Estimated by a model fitted to DFT

Formula, Theory, Remark, W_sep [J m-2]
molybdenum (110) in contact with lithium tantalate (11−20), ML-estimated r2SCAN+rVV10, this method failed a lab check: a work of adhesion's change between two substrates, 2.1
Pd4Se (100) (P-42_1c) grown on TaIr3 (110) (Pm-3m), ML-estimated r2SCAN+rVV10, -, 4.8
Fm-3m Ni(100) on Fm-3m ZrO2(111), ML-estimated r2SCAN+rVV10, this method failed a lab check: work of separation, 1.67
VIr3 (111) (Pm-3m) grown on Ti2AlN (0001) (P6_3/mmc), ML-estimated r2SCAN+rVV10, -, 5.99
Fm-3m TbN(100) on Pm-3m TlCl(100), ML-estimated r2SCAN+rVV10, -, 0.35
P63/mmc AlTi4N3(0001) on Pna21 MgSiN2(010), ML-estimated r2SCAN+rVV10, this method failed a lab check: work of separation, 3.02
Sc(0001) on BaO(110) (rock salt structure), ML-estimated r2SCAN+rVV10, this method failed a lab check: a work of adhesion's change between two substrates, 2.13
ZrMo2 (111) (Fd-3m) grown on TaIr3 (111) (Pm-3m), ML-estimated r2SCAN+rVV10, -, 5.85